Surrogate-model predictions

| Crystal | Functional | Remark | W_sep [J m⁻²] |
|---|---|---|---|
| I4/mmm WSi2(110) on Cmcm CaAg(111) | estimated r²SCAN+rVV10 | - | 2.13 |
| P4/mmm PdHg (101)/Im-3m W (110) junction | estimated r²SCAN+rVV10 | - | 3.35 |
| P63/mmc Zn (0001)/Immm Ti3B4 (001) junction | estimated r²SCAN+rVV10 | - | 2.88 |
| Fm-3m KI(100) on P21/m ZrS3(001) | estimated r²SCAN+rVV10 | - | 0.25 |
| I-43d Y2C3 (100)/Im-3m W (110) junction | estimated r²SCAN+rVV10 | - | 3.16 |
| P4/mcc TaTe4(110) on Fm-3m Co2MnSi(110) | estimated r²SCAN+rVV10 | - | 1.58 |
| P63/mmc ZrNi3 (10-11)/Cmcm KCuO2 (110) junction | estimated r²SCAN+rVV10 | this method failed a lab check: work of separation | 1.84 |
| Pnma PdGe(011) on Pnnm InS(010) | estimated r²SCAN+rVV10 | this method failed a lab check: work of separation | 1.05 |
| Fm-3m TbAs (100)/F-43m ZnSe (110) junction | estimated r²SCAN+rVV10 | this method failed a lab check: work of separation | 0.56 |
| P42/mnm TiO2(100) on Pbca ZnAs(001) | estimated r²SCAN+rVV10 | - | 0.39 |
| I41/amd Mo2N (001)/I41/amd WB (112) junction | estimated r²SCAN+rVV10 | - | 4.45 |
| P-3m1 SrZn2As2(10-11) on I4/mmm La2O2Te(102) | estimated r²SCAN+rVV10 | - | 0.59 |
| P63mc PbI2(0001) on Fm-3m Rb2Te(111) | estimated r²SCAN+rVV10 | - | 0.16 |
| R-3m B13C2 (0001)/R-3m Ba3As2O8 (0001) junction | estimated r²SCAN+rVV10 | this method failed a lab check: work of separation | 2.7 |
| Pm-3m RbCaF3(100) on Fm-3m SrO(100) | estimated r²SCAN+rVV10 | - | 0.68 |
| P63/mmc TaS2(0001) on Fm-3m PbTe(111) | estimated r²SCAN+rVV10 | this method failed a lab check: work of separation | 0.51 |
| I-4 Cu2ZnGeTe4 (100)/Fm-3m MgO (100) junction | estimated r²SCAN+rVV10 | - | 0.21 |
| Pm-3m YMg (100)/Pnma LaCrO3 (100) junction | estimated r²SCAN+rVV10 | this method failed a lab check: work of separation | 3.05 |
| P213 CoSi (110)/R-3m Bi3Se4 (0001) junction | estimated r²SCAN+rVV10 | - | 1.06 |
| Pm-3m YPt3 (100)/Pm-3m SrHg (111) junction | estimated r²SCAN+rVV10 | - | 2.82 |
| Mo2N (001) covered by Pb (001) | estimated r²SCAN+rVV10 | this method has passed no lab check, and failed one on pairs that react | 1.7 |
| P63/mmc Mg (0001)/P-3m1 PtTe2 (0001) junction | estimated r²SCAN+rVV10 | - | 0.79 |
| P4/nmm ZrS (001)/Fm-3m Au (111) junction | estimated r²SCAN+rVV10 | - | 0.96 |
| Fddd Sc2Se3(001) on Fm-3m CdF2(111) | estimated r²SCAN+rVV10 | - | 0.93 |